Task: estimate the ML-r2SCAN meta-GGA result for SrHf2Se4 [Cmcm].
Answer: optical dielectric constant (real part, 633 nm) 5.3

Q: What does ML-r2SCAN meta-GGA give for Ca$_{3}$NbN (calcium niobium nitride) [Pm$\bar{3}$m]?
A: The optical dielectric constant (real part, 633 nm) is -0.9.

Q: What does ML-r2SCAN meta-GGA give for La$_{2}$Pd$_{6}$InB (lanthanum palladium indium boride) [C2/m]?
A: The optical dielectric constant (real part, 633 nm) is 0.8.

Q: What does ML-r2SCAN meta-GGA give for LaVZnAl intermetallic [R3m]?
A: The optical dielectric constant (real part, 633 nm) is -0.2.

Q: What does ML-r2SCAN meta-GGA give for LiEuAsP$_{3}$ [P2$_{1}$/c]?
A: The optical dielectric constant (real part, 633 nm) is 8.4.

Task: estimate the ML-r2SCAN meta-GGA result for Ti$_{6}$Zn$_{5}$In intermetallic [P4/mmm].
Answer: optical dielectric constant (real part, 633 nm) 1.6

Q: What does ML-r2SCAN meta-GGA give for La$_{4}$Pd$_{2}$N (lanthanum palladium nitride) [C2/m]?
A: The optical dielectric constant (real part, 633 nm) is -2.4.

Task: estimate the ML-r2SCAN meta-GGA result for Ca$_{3}$CuPd$_{4}$ intermetallic [Pmmn].
Answer: optical dielectric constant (real part, 633 nm) -4.0

Q: What does ML-r2SCAN meta-GGA give for Pt2Sn5 [P4/mbm]?
A: The optical dielectric constant (real part, 633 nm) is -8.9.

Task: estimate the ML-r2SCAN meta-GGA result for CaAu2 [Cmcm].
Answer: optical dielectric constant (real part, 633 nm) -6.1

Task: estimate the ML-r2SCAN meta-GGA result for UNiTi intermetallic [P$\bar{6}$m2].
Answer: optical dielectric constant (real part, 633 nm) -3.1

Q: What does ML-r2SCAN meta-GGA give for Y2RuSn5 [Cmcm]?
A: The optical dielectric constant (real part, 633 nm) is 1.5.